Estimates, from a fitted model

For each compound: ML-estimated lattice constant c [nm]; ML-estimated highest phonon frequency [cm⁻¹]
Nd0.79Sr1.21NiO4 (I4/mmm) is 1.365 607
Rb2ZnGeSe4 (I-4, No. 82) is 0.847 295
GdCuSb2 (P4/nmm, No. 129) is 0.950 185
HoRh6Ge5Si (P6/mmm) is 0.564 388